# Output of a DFT surrogate for real and hypothetical materials (not calculations)

formula, theory, remark, conduction band discontinuity ΔEc (positive if higher in AlAs0.875P0.125) [eV]
In0.0625Ga0.9375As/AlAs0.875P0.125 on Hg0.3125Mg0.6875S(110), ML-HSE06 with spin–orbit coupling, this method failed a lab check, 0.3